Estimates for ideal, clean interfaces

crystal & functional & ideal work of separation [J m⁻²] \\
\hline
film of FeAl$_{3}$Si$_{2}$ (110) on Cr$_{2}$AlC (0001) & ML-r2SCAN+rVV10 & 4.29 \\